{"compound": "Ba19Ga9N9", "space_group": "C2/m", "method": "ML-r2SCAN+rVV10", "plasma frequency [eV]": 1.19}